Sc2Zr10Al4C7I [R-3m]
functional: ML-DFT-r2SCAN
bulk modulus B: 132 GPa

Hf in Au at 750 K
functional: ML-DFT-r2SCAN
grain boundary segregation free energy: -0.16 eV

KTa0.25Sb0.75O3/SrSnO3 on Y0.5Bi0.5Ga0.25Lu0.75O3(001)
functional: an ML model of a dielectric-dependent hybrid+SOC
remark: this method failed a lab check
valence band step from SrSnO3 to KTa0.25Sb0.75O3: 0.15 eV

Y9AlSbPdRh7 [Pca2_1, orthorhombic]
functional: ML-DFT-r2SCAN
predicted band gap: 0.00 eV

SrGeOS [Pbcm]
functional: ML-G0W0 with spin-orbit coupling
predicted band gap: 3.79 eV

yttrium palladium oxide Y5Pd2O12 [C2/m, monoclinic], V(Y)⁰ defect, Y-rich limit
functional: ML-DFT-r2SCAN
formation energy E_f: 12.37 eV

magnesium titanium oxide MgTiO3 [R-3, rhombohedral], Cl(O) defect
functional: ML-r2SCAN with HSE06 band edges
remark: further charges may be stable
transition level ε(+/0) measured from the VBM: 4.17 eV

manganese molybdenum nitride MnMoN2 [Pbcm, orthorhombic], N vacancy diffusion, ion charge: -3, path: the easiest
functional: ML-HSE06 on a learned potential's paths
E_mig: 1.74 eV

BaSrYb6Mg4 intermetallic [Fmmm, orthorhombic]
functional: ML-DFT-r2SCAN
predicted band gap: 0.00 eV

HfGeCl6 [R-3, rhombohedral], (3-2-12) surface plane
functional: ML-r2SCAN+rVV10
ionization potential: 7.25 eV

Pb2GeTe3 [P3m1, trigonal], (11-20) surface plane, from the bulk band edges
functional: ML-r2SCAN+rVV10
ionization potential: 4.70 eV

Tl3AsSe3 [Pnma, orthorhombic], Tl(i) defect, at the defect's most favorable μ limit
functional: ML-r2SCAN with HSE06 band edges
remark: further charges may be stable
midgap formation energy: 1.00 eV

CaScInSnN4 [R-3, rhombohedral]
functional: ML-r2SCAN+rVV10
G: 88 GPa

InRh9Sn2 intermetallic [P4/mbm, tetragonal], (001) surface plane
functional: ML-DFT-r2SCAN
surface formation energy: 1.75 J m⁻²

amorphous B52N25H13C10 at 1.921 g/cm³
functional: ML-r2SCAN+rVV10
remark: a learned potential made the glass
E: 160 GPa

ZrTe7PbWO27 [Pmn2_1, orthorhombic]
functional: ML-DFT-r2SCAN
bulk modulus B: 120 GPa

Ho2O2S [P-3m1, trigonal], (11-20) surface plane, from the bulk band edges
functional: ML-DFT-HSE06
remark: 4f levels left out
ionization potential: 5.47 eV

YSb3S6 [Pmn2_1, orthorhombic], V(Y) defect
functional: ML-DFT-HSE06
remark: further charges may be stable
transition level ε(0/-) measured from the VBM: 0.41 eV

P4/mmm FePt(001) on Fm-3m K2SiF6(111)
functional: ML-r2SCAN+rVV10 with HSE06 band edges
remark: this method failed a lab check
n-type barrier height: 4.66 eV

yttrium silver tungsten oxide YAgW2O8 [P2/c, monoclinic]
functional: ML-QSGW
predicted band gap: 5.17 eV

lanthanum promethium vanadium oxide LaPm2VO7 [P2_1/m, monoclinic]
functional: ML-DFT-r2SCAN
E_form: -3.46 eV per atom

junction between InP0.6875Sb0.3125 and Hg0.0625Cd0.9375S0.3125Se0.6875, strained to InAs (110)
functional: ML-HSE06+SOC
remark: this method failed a lab check
valence band step from Hg0.0625Cd0.9375S0.3125Se0.6875 to InP0.6875Sb0.3125: 1.00 eV

Ba3AsP2 [P-62m, hexagonal]
functional: ML-r2SCAN+rVV10
bulk modulus B: 39.0 GPa

Imma Zn2SnO4(001) [spinel (100)] on I-43m Ca4Al6O13(100), fit 2
functional: ML-r2SCAN+rVV10
remark: this method failed a lab check
ideal work of separation: 1.52 J m⁻²